Estimated by a model fitted to DFT

ML-r2SCAN+rVV10 predicts that the Pbcn W2C (111)/Im-3m Li (110) interface has a work of interfacial separation of 2.68 J/m2.
ML-r2SCAN+rVV10 gives Fm-3m TiN(100) on P4/mbm Ta3B2(110) a work of interfacial separation of 2.98 J/m2.
ML-r2SCAN+rVV10 predicts that the Pmmn Cu3Al (100)/Pnma Nb2C (100) interface has a work of interfacial separation of 3.21 J/m2.
ML-r2SCAN+rVV10 predicts that the P63/mmc Ti2AlC (0001)/P63/m LaBr3 (10-10) interface (remark: this method failed a lab check: work of separation) has a work of interfacial separation of 1.1 J/m2.
ML-r2SCAN+rVV10 predicts that Pm-3m NdB6(111) on R-3m MgAl2Se4(0001) (remark: this method failed a lab check: work of separation) has a work of interfacial separation of 0.31 J/m2.
ML-r2SCAN+rVV10 predicts that the Pm-3n Nb3Ge (100)/C2/m TaSb2 (001) interface has a work of interfacial separation of 3.61 J/m2.
ML-r2SCAN+rVV10 predicts that the Pnma IrGe (101)/I4/mmm Ba2HfS4 (001) interface (remark: this method failed a lab check: work of separation) has a work of interfacial separation of 0.84 J/m2.
ML-r2SCAN+rVV10 gives P-3m1 Zr5Te6(11-20) on Fm-3m AgBr(111) (remark: this method failed a lab check: work of separation) a work of interfacial separation of 1.19 J/m2.
ML-r2SCAN+rVV10 predicts that La (111) bonded to WC-terminated W2C (110) (remark: this method has passed no lab check, and failed one on pairs that react) has a work of separation (WoS) of 3.61 J/m2.
ML-r2SCAN+rVV10 gives the Pm-3m TaIr3 (100)/Pm-3n V3Sn (100) interface a work of interfacial separation of 5.15 J/m2.
ML-r2SCAN+rVV10 predicts that P21/m PbTi3O7(100) on Ama2 Sr2SnS4(100) has a work of interfacial separation of 0.89 J/m2.
ML-r2SCAN+rVV10 predicts that Fm-3m Co(111) on R-3c Ti2O3(0001) has a work of interfacial separation of 2.51 J/m2.
ML-r2SCAN+rVV10 gives the Im-3m V (110)/P6422 TaSi2 (0001) interface a work of interfacial separation of 5.51 J/m2.
ML-r2SCAN+rVV10 gives Fm-3m Al(111) on Pm-3m NdHg(111) a work of interfacial separation of 1.99 J/m2.
ML-r2SCAN+rVV10 predicts that Ta(110) on CoSi2(110) (fluorite structure) (remark: this method has passed no lab check, and failed one on pairs that react) has a work of separation (WoS) of 4.44 J/m2.
ML-r2SCAN+rVV10 predicts that F-43m NiMnSb(110) on Pnma GeSe(100) (remark: this method failed a lab check: work of separation) has a work of interfacial separation of 0.91 J/m2.